Surrogate-model predictions

formula	space group	system	method	result
SnO	P4/nmm	vacancy-mediated S diffusion, tetragonal, on O's site, paired with a vacancy of O, charge +2	ML-estimated r2SCAN	migration barrier 1.47 eV
Si	Fd-3m	interstitial aluminum diffusion, diamond-cubic, charge +3	ML-r2SCAN	kinetic barrier to long-range diffusion 1.01 eV
CdTe	F-43m	migration of interstitial calcium, zinc-blende, charge +2	ML-r2SCAN	energy barrier for diffusion (excluding formation) 0.97 eV
ZnTe	F-43m	interstitially diffusing W in charge state +1, zinc-blende	ML-estimated r2SCAN	rate-limiting migration barrier 1.01 eV